Surrogate-model predictions

Compound	Case	Theory	Binding energy (positive if they attract) (Fermi level at the valence band's top) [eV]
zinc-blende GaP	Be on Ga's site next to Cu on Ga's site	estimated HSE06	0.17